Within ML-r2SCAN, H4Si3O4 (P-3) is found to have an average lattice thermal conductivity κ_L at 300 K without isotope scattering (Boltzmann transport equation, r2SCAN) of 3.8 W/m·K.

Si2H2S3 (P-421c) (at 300 K) was studied in ML-r2SCAN+rVV10, where its lattice thermal conductivity without isotope scattering equals 4.6 W/m·K.